# A fitted model's guesses for materials that may not exist

crystal & symmetry & theory & result \\
\hline
orthorhombic GeTc$_{2}$O$_{9}$ & Cmc2$_{1}$ & ML-r²SCAN+U+rVV10 and HSE06 & largest longitudinal open-circuit electric field per unit uniaxial stress 137 mV m/N \\
triclinic Mn$_{3}$TiSb$_{2}$(AsO$_{4}$)$_{6}$ & P1 & ML-r²SCAN+U & energy offset ΔE to the next same-spin valence band 0.147 eV \\
tetragonal Si$_{2}$H$_{8}$N$_{4}$O$_{3}$ & I4/m & ML-r²SCAN + spin-orbit coupling & magnitude of the valence-band spin splitting 0.00 meV \\
tetragonal Cs$_{3}$Ag$_{2}$SnH$_{4}$Pd$_{2}$ & P4mm & ML-r²SCAN & total DOS at the Fermi energy 0.182 per eV per atom \\